Estimated by a model fitted to DFT

At the surrogate r2SCAN+rVV10 level, Im-3m Ta(100) on I4/mmm In(110) shows a W_sep of 3 J/m2.

According to surrogate r2SCAN+rVV10, cubic GeTe (100) on PbFCl-type BaHBr (001) has a W_sep of 0.2 J/m2.

At the surrogate r2SCAN+rVV10 level, trigonal Pr2O2S (01-11) on cubic RbF (100) shows a W_sep of 0.5 J/m2.

At the surrogate r2SCAN+rVV10 level, Pnnm InS(100) on Ibam SiS2(010) shows a W_sep of 0.2 J/m2.